Estimates from a network trained on simulations for materials that may not exist

Calculations on a N substitutional on O (NO) in LiO₄Re [No. 142] with ML-hybrid DFT (HSE06) (remark: further charges may be stable) yield a (0/-) CTL above the VBM of 2.73 eV.
With ML-r2SCAN+rVV10, we obtain for Ca(001) on top of rock salt-structured ZrN(001) (remark: this method failed a lab check) a separation work of 1.18 J/m2.
With ML-r2SCAN+rVV10, we obtain for an isolated Ni impurity in Sb [No. 166] an enthalpy of solution from the pure element of 0.98 eV.
Calculations on CuPt₄Y [No. 216] with ML-DFT (r2SCAN) yield a plasma frequency ωp of 4.57 eV.